Calculated results with some random noise added

[approximate HSE06] fluorite CaF2, interstitial H next to interstitial H: E_B (neutral) = 4.58 eV
[approximate HSE06] bixbyite In2O3, nearest-neighbour pair of the Si-on-In substitution and one Zn atom in place of a host In atom: pair binding energy at total charge +1 = 0.8 eV
[approximate HSE06] rutile SnO2, nearest-neighbour pair of Sb at a site normally held by Sn and the Al-on-Sn substitution: energy gain upon Al_Sn(0) + Sb_Sn(+1) → Al_Sn–Sb_Sn(+1) = 0.13 eV
[approximate HSE06] alpha-quartz SiO2, magnesium replacing a silicon atom beside boron at a silicon site: distance of the -1/-2 level below the conduction band = 4.51 eV
[approximate HSE06] wurtzite GaN, complex of C at a Ga site and a Zn_Ga substitution: binding energy at E_F = mid-gap = 0.4 eV
[approximate HSE06] hafnon, HfSiO4, substitutional F on the O sublattice beside a F atom occupying an O site (remark: the host may rearrange around F_O–F_O(-2); some electrons of F_O–F_O(-4) may be the host's own): energy of the -2/-4 transition above the valence band top = 7.19 eV
[approximate HSE06] monoclinic ZrO2, Cl on the O site paired with Nb substituting for Zr (remark: the host may rearrange around Cl_O(+3)): binding energy (positive if they attract) (Cl_O(+3) + Nb_Zr(+1) → Cl_O–Nb_Zr(+4)) = -0.35 eV
[approximate HSE06] α-Al2O3, C at an Al site next to substitutional Y on the Al sublattice (remark: C_Al–Y_Al(-3) can rearrange into a lower defect; C_Al–Y_Al(-3) is lower with its parts further apart; C_Al–Y_Al(-3) has rearranged away from the named sites; the host may rearrange around C_Al(-3)): pair binding energy (C_Al(-3) + Y_Al(0) → C_Al–Y_Al(-3)) = 0.4 eV
[approximate HSE06] Hf0.5Zr0.5O2 in hafnia's polar orthorhombic form, with Hf and Zr in alternate (001) planes, Sr_Hf-Ti_Hf complex: binding energy when E_F lies at mid-gap = 0.87 eV
[approximate HSE06] InGaZnO4 (P2/m), Zn on Ga's site next to a vacancy of In, an ordered alloy (remark: the host may rearrange around Zn_Ga–v_In(-1); Zn_Ga–v_In can rearrange into a lower defect; the host may rearrange around v_In(0)): pair binding energy (Zn_Ga(-1) + v_In(0) → Zn_Ga–v_In(-1)) = 0.14 eV
[approximate HSE06] w-AlN, Li on Al's site next to Mg on Al's site: association energy for Li_Al(+1) + Mg_Al(0) → Li_Al–Mg_Al(+1) = 0.67 eV
[approximate HSE06] monoclinic HfO2, first-neighbour pair formed by S occupying one O site and substitutional Nb on the Hf site (remark: a level of Nb_Hf–S_O may be missing): +3/+1 thermodynamic level (from VBM) = 1.37 eV
[approximate HSE06] MgO (Fm-3m), O vacancy immediately neighbouring the O vacancy: binding energy, neutral complex from neutral partners = 0.09 eV
[approximate r2SCAN] CoSi2 (Fm-3m), Mo_Co with a neighbouring V_Co, fluorite-type: diffusion barrier (in all three dimensions) = 2.49 eV
[approximate HSE06] diamond, N_C substitution: ε(+1/0) measured down from the conduction band edge = 2.16 eV
[approximate HSE06] zinc-blende SiGe (F-43m), nearest-neighbour pair of a single Ge vacancy and Sn at a site normally held by Ge, an ordered alloy (remark: Sn_Ge–v_Ge(0) can rearrange into a lower defect; Sn_Ge(0) can rearrange into a lower defect; v_Ge(0) can rearrange into a lower defect): neutral complex dissociation energy = 0.53 eV
[approximate HSE06] zircon, ZrSiO4, P on Si's site next to a vacancy of Zr (remark: P_Si–v_Zr can rearrange into a lower defect; the host may rearrange around v_Zr(0)): binding energy in the neutral charge state = 5.22 eV
[approximate HSE06] silicon, single O interstitial immediately neighbouring Te occupying one Si site: binding energy of the 0 complex = -0.1 eV
[approximate HSE06] zinc-blende CdTe (F-43m), Te vacancy beside a vacancy on the Te site: binding energy for v_Te(+2) + v_Te(+2) → v_Te–v_Te(+4) = -0.95 eV
[approximate HSE06] AlAs (F-43m), Sb migration by the vacancy mechanism, zinc-blende, on As's site, paired with a vacancy of As, charge +1 (remark: The lowest form's or the saddle's largest moves, in the smaller cell and then in HSE06, add up to over 0.8 Å, so HSE06's value is less sure): hopping barrier for long-range diffusion (in all three dimensions) = 2.29 eV
[approximate r2SCAN] bulk hexagonal BN, 0 state of the interstitial Ar atom: long-range migration barrier (within the (0 0 1) plane) = 0.15 eV
[approximate HSE06] zinc-blende GaP, first-neighbour pair formed by a single Zn atom replacing Ga and the O_P substitutional defect: binding energy (positive if they attract) (O_P(-1) + Zn_Ga(-1) → O_P–Zn_Ga(-2)) = 0.01 eV
[approximate HSE06] β-Ga2O3, Li on Ga's site next to Li on Ga's site: (-1/-3) level measured from the valence band maximum = 2.3 eV
[approximate HSE06] rutile TiO2, H at an interstitial site paired with substitutional Al on the Ti site at nearest-neighbour distance (remark: sensitive to the host's soft mode): location of ε(0/-1) above the valence band edge = 3.15 eV
[approximate HSE06] germanium, nearest-neighbor pair of interstitial Li and a Sn atom occupying a Ge site: Fermi-level-dependent binding energy at mid-gap = -0.11 eV
[approximate r2SCAN] rhombohedral YOF, interstitial In atoms [+1]: rate-limiting migration barrier (within the (0 0 1) plane) = 1.39 eV
[approximate HSE06] β-Si3N4 (P63/m), interstitial O paired with interstitial O (remark: O_i–O_i can rearrange into a lower defect): fixed-charge binding energy for O_i(0) + O_i(0) → O_i–O_i(0) = 1.49 eV
[approximate HSE06] rutile GeO2, N on the O sublattice with the Ga_Ge substitutional defect as its nearest neighbour: binding energy (positive if they attract) (Ga_Ge(-1) + N_O(0) → Ga_Ge–N_O(-1)) = -0.27 eV
[approximate HSE06] wurtzite ZnO, empty Zn lattice site as a nearest neighbour of the V_Zn defect: complex binding energy, v_Zn(-2) + v_Zn(-1) → v_Zn–v_Zn(-3) = -0.08 eV
[approximate HSE06] rhombohedral perovskite LaAlO3, Ca atom occupying a La site paired with F on the O site: thermodynamic charge transition level (+1/0) from the valence band = -0.15 eV
[approximate r2SCAN] bixbyite Y2O3, +1 state of the Ag interstitial: hopping barrier for long-range diffusion (in all three dimensions) = 0.2 eV
[approximate HSE06] zinc-blende InP, nearest-neighbor pair of phosphorus replacing an indium atom and a P_In substitution: binding energy for P_In(0) + P_In(0) + 2 e⁻ → P_In–P_In(-2) = 1.35 eV